{"compound": "ordered K₀.₅Rb₃.₅CdF₆", "space_group": "Pnma", "method": "ML-r2SCAN", "static k value": 7.1}
{"compound": "non-crystalline (Al₂O₃)₀.₄₄₇(SiO₂)₀.₄₈₅(B₂O₃)₀.₀₆₈", "method": "ML-r2SCAN+rVV10", "remark": "a learned potential made the glass", "Young's modulus E [GPa]": 102}
{"compound": "K₉Ba₂Ca₆U₃Te₂₂", "space_group": "P-1", "method": "ML-r2SCAN+rVV10", "conduction-band effective mass [m0]": 9.9}
{"compound": "Sc₂TiCu₆", "space_group": "I4₁/amd", "system": "(211) slab", "method": "ML-r2SCAN", "surface formation energy [J m⁻²]": 1.79}
{"compound": "BaMnO2Cl", "space_group": "Cmcm", "method": "ML-r2SCAN", "conduction-band effective mass [m0]": 2.47}
{"compound": "CoAu₃(NH₃)₆(CN)₆·2H₂O", "space_group": "P-1", "method": "ML-r2SCAN+rVV10", "hole effective mass [m0]": 2.92}
{"compound": "Y2BiS", "space_group": "I4/mmm", "method": "ML-r2SCAN", "shear modulus μ [GPa]": 42.6}
{"compound": "ZnInGaSe₂S₂", "space_group": "C2", "system": "vacancy on the S sublattice (V_S)", "method": "ML-DD-RSH-CAM", "remark": "further charges may be stable", "trap level Et − Ev (0/+) [eV]": 1.30}
{"compound": "Pt(111)/ML MoS₂ contact", "method": "ML-r2SCAN+rVV10", "work per unit area to rigidly separate the interface [J m⁻²]": 1.22}
{"compound": "Li₃Ag₂Zn₄", "space_group": "P-3m1", "method": "ML-r2SCAN", "estimated band gap Eg [eV]": 0.00}
{"compound": "KSr₂Ti₂OsO₉", "space_group": "P2₁/m", "method": "ML-r2SCAN+U", "bulk modulus B0 [GPa]": 186}
{"compound": "YAgBi₂S₅", "space_group": "Cmc2₁", "method": "ML-r2SCAN and r2SCAN+rVV10", "static k value": 37.1}
{"compound": "H₄In₅", "space_group": "I4/m", "method": "ML-r2SCAN", "plasma frequency ωp [eV]": 5.94}
{"compound": "Ba2MgSbAs", "space_group": "P21/m", "method": "ML-r2SCAN and r2SCAN+rVV10", "electronic part of the relative permittivity (εel)": 8.3}
{"compound": "W₄BiN₂", "space_group": "Cmcm", "system": "(001) slab", "method": "ML-RPBE", "adsorption energy of CO calculated with the RPBE functional [eV]": -0.75}
{"compound": "CIrSi₃", "space_group": "I4mm", "method": "ML-r2SCAN", "E_f [eV/atom]": -0.21}